# Predictions of a model fitted to DFT for known or invented materials (not simulated directly)

With ML-r2SCAN+U, we obtain for TaFeO4 (C2/m) a Debye temp. (from avg. phonon frequency) of 716 K. Calculations on IrZnSr2O6 (Fm-3m) with ML-r²SCAN yield a Debye temp. (from avg. phonon frequency) of 574 K. Calculations on KBa4AuS4 (I4/mmm) with ML-r2SCAN+rVV10 yield a Debye temp. (from avg. phonon frequency) of 230 K. With ML-r²SCAN, we obtain for Ga3Mn2 (P4_132) a Debye temp. (from avg. phonon frequency) of 303 K. With ML-r2SCAN+U, we obtain for TiHgSm2O6 (P2_1/c) a Debye temp. (from avg. phonon frequency) of 573 K. With ML-r2SCAN+rVV10, we obtain for ZnBeMg2Se4 (I-42m) a Debye temp. (from avg. phonon frequency) of 410 K. With ML-r²SCAN, we obtain for Ca2FeAgF8 (I4/mmm) a Debye temp. (from avg. phonon frequency) of 474 K. With ML-r²SCAN, we obtain for FeNiZnF6 (P4_2nm) a Debye temp. (from avg. phonon frequency) of 513 K. With ML-r²SCAN, we obtain for Pb2Zn2Ti2Sr3O11 (P-1) a Debye temp. (from avg. phonon frequency) of 552 K. Calculations on Ca2S3O8 (P-1) with ML-r²SCAN yield a Debye temp. (from avg. phonon frequency) of 827 K. Calculations on NiSbS3 (R-3) with ML-r2SCAN+rVV10 yield a Debye temp. (from avg. phonon frequency) of 385 K. Calculations on CrP5O15 (Pc) with ML-r2SCAN+U yield a Debye temp. (from avg. phonon frequency) of 1027 K. With ML-r²SCAN, we obtain for InZnAsSe (Pmmn) a Debye temp. (from avg. phonon frequency) of 277 K. With ML-r2SCAN+rVV10, we obtain for RbCuS4 (Pnma) a Debye temp. (from avg. phonon frequency) of 380 K. With ML-r2SCAN+rVV10, we obtain for Ba4SbNTe (Cmcm) a Debye temp. (from avg. phonon frequency) of 207 K. With ML-r²SCAN, we obtain for RbAgSe (Pnma) a Debye temp. (from avg. phonon frequency) of 174 K.